Estimates, from a fitted model

For each compound: ML-estimated band-gap energy [eV]; ML-estimated bulk modulus [GPa]; ML-estimated atomic volume [Å³ per atom]; ML-estimated temperature of fusion [K]; ML-estimated highest Raman-active frequency [THz]
B₂BiCuS₅ | 1.59, 40, 19.05, 980, 27.6
Cu₁₂P₄S₁₃ | 2.24, 52, 17.63, 1000, 15.0
Rb₃Zr₃As₂N₃F₁₂ | 4.14, 29, 17.28, 940, 25.6
AgBiPb₀.₉₄Ba₀.₀₆Se₃ | 0.38, 46, 26.6, 1000, 4.89
YbO6 | 2.15, 25, 14.47, 620, 40.1
orthorhombic Si₀.₉₅Ge₀.₀₅B₃ [Imma] | 1.99, 150, 10.42, 1700, 31.2
Cs₀.₈₅Rb₀.₁₅Zn₄In₅Se₁₂ | 2.01, 30, 27.6, 1200, 7.65
Cs₂SrSnS₄ | 3.26, 21, 32.5, 1300, 10.9
CsPd2Br3 | 1.50, 17, 30.6, 740, 7.48
Sn₀.₉₄₀₈Ge₀.₀₁₉₂Cu₀.₀₁Mo₀.₀₃O₂ | 3.82, 210, 11.79, 1900, 24.5
CsSmZnAg₄Se₅ | 1.54, 40, 25.1, 1300, 7.04
Sm2Ni(SO4)2(SeO3)2 | 4.25, 54, 13.34, 1200, 35.1
CsPbF0.17Br2.83 | 2.34, 16, 38.3, 780, 4.75
Mn2.8Co0.2TeO6 | 2.66, 130, 11.97, 1600, 22.1
Rb₂Pr₂Ti₃S₁₀ | 1.20, 39, 24.2, 1300, 13.0
Te₀.₂PbW₀.₈O₄ | 3.62, 64, 14.87, 1300, 28.3
Pb2As1.7Sb0.3S5 | 1.74, 29, 24.2, 850, 11.5
Sr2V0.96P0.04O4 | 0.31, 130, 13.23, 2000, 19.1
CsTa₅.₁P₀.₉PbCl₁₈ | 1.35, 23, 25.9, 770, 14.4
Nd₈AgBiS₇Br₁₄ | 2.51, 39, 27.3, 1200, 8.24
monoclinic Cu₀.₉₇Fe₀.₀₃O [C2/c] | 1.55, 120, 10.51, 1300, 17.1
KSb₃As₂S₈ | 1.84, 21, 25.3, 750, 11.3
CoSbAsSe2 | 0.67, 72, 20.7, 1100, 9.04
In₄BiSbCl₁₂ | 3.11, 20, 28.3, 600, 9.42
Ce₃OsO₈ | 1.14, 140, 13.66, 2000, 22.3
Ca₂Se₃Zn | 2.86, 49, 24.7, 1500, 7.43
B₀.₇C₀.₃N | 4.89, 65, 10.38, 1100, 61.6
Cd3Hg2S4Te | 1.10, 55, 26.6, 1300, 9.27
ZnCu₁.₇₇Ag₀.₂₃SnSe₄ | 1.00, 60, 23.3, 1100, 7.21
Sr₀.₂₅Ca₀.₇₅GeO₃ | 4.82, 130, 12.39, 1600, 25.6
Sr3Ga2Br2O5 | 4.21, 72, 17.71, 1500, 21.3
Lu₀.₂Yb₀.₈CrTeO₆ | 2.67, 150, 11.80, 1900, 23.3